Within ML-r²SCAN+rVV10, Ba6PbO8 (Fm-3m) is found to have an estimated band-gap energy of 1.51 eV.
a film of As2S3(010) on MgO(100) was studied in ML-r²SCAN+rVV10 with HSE06 band edges, where its valence-band offset (As2S3 minus MgO) equals 0.18 eV.
The Ag_Sn + Sn_Ag antisite pair in AgSn2 (I4/mcm) (charge: 0) was studied in ML-r2SCAN meta-GGA, where its E_f (close antisite pair) equals 0.59 eV.
Ag2SbNbS4 (P-6m2) was studied in ML-HSE06 hybrid DFT, where its estimated band-gap energy equals 0.04 eV.
Within ML-HSE06 hybrid DFT, Hf2Tl6AtI2Br9 (P1) is found to have an estimated band-gap energy of 2.96 eV.
Ce4MnO9 (Pc) was studied in ML-r2SCAN meta-GGA, where its elastic shear modulus equals 58 GPa.
Within an ML model of a dielectric-dependent hybrid+SOC, the NaNbO3/Pb0.5Ba0.5TiO3 heterojunction on SrSnO3(001) (remark: this method failed a lab check) is found to have a valence-band offset (NaNbO3 minus Ba0.5Pb0.5TiO3) of -0.62 eV.
Within ML-r2SCAN meta-GGA, BaPuN2 (P63/mmc) is found to have a plasma energy of 0.98 eV.